Estimated by a model fitted to DFT

β-Ga2O3 in C2/m, extra, interstitial F atom beside a Te_O substitution by ML-HSE06 (remark: shallow levels aren't counted) => +3/+1 ionization level above the VBM 1.2 eV
hexagonal GaN, extra N atom between lattice sites paired with a single Li atom replacing Ga at nearest-neighbour distance by estimated HSE06 (remark: shallow levels aren't counted) => transition level for +2/+1 relative to the VBM 0.57 eV
cubic In2O3, F at an O site next to a N interstitial by ML-estimated HSE06 (remark: shallow levels aren't counted) => +2/0 level, VBM-referenced 1.53 eV
rutile TiO2, nearest-neighbour configuration of an extra Ti atom between lattice sites and substitutional S on the O site by ML-estimated HSE06 (remark: shallow levels aren't counted) => (+1/0) level measured from the valence band maximum 3.25 eV
2H-AlN, nearest-neighbor pair of an Al interstitial and Mn in place of one Al atom by ML-estimated HSE06 (remark: shallow levels aren't counted) => -1/-2 ionization level above the VBM 5.59 eV
silicon, nearest-neighbour configuration of the N interstitial and the Pd-on-Si substitution by ML-predicted HSE06 (remark: shallow levels aren't counted) => ε(+1/0) − E_V 0.38 eV
bulk 2H-MoS2, vacancy left by a missing Mo atom in the first coordination shell of Nb on the Mo sublattice by estimated HSE06 (remark: shallow levels aren't counted) => ε(-1/-2) − E_V 0.65 eV
monoclinic ZrO2, vacancy on the Zr sublattice directly beside one N atom in an interstitial position by surrogate HSE06 (remark: shallow levels aren't counted) => transition level above valence band (-3/-5) 3.97 eV
fluorite CaF2, B at a site normally held by Ca adjacent to an interstitial F atom by ML-predicted HSE06 (remark: shallow levels aren't counted) => transition level for +1/0 relative to the VBM 1.49 eV
bixbyite Sc2O3, one H atom in an interstitial position directly beside the Ni-on-Sc substitution by estimated HSE06 (remark: shallow levels aren't counted) => ε(+1/0) referenced to the valence band edge 1.14 eV
bulk 2H-WSe2, Ti_W substitutional defect paired with B occupying one W site at nearest-neighbour distance by surrogate HSE06 (remark: shallow levels aren't counted) => transition level above valence band (0/-1) 0.25 eV
rutile GeO2, B on Ge's site next to Nb on Ge's site by estimated HSE06 (remark: shallow levels aren't counted) => +1/0 charge-state transition energy above the VBM 0.25 eV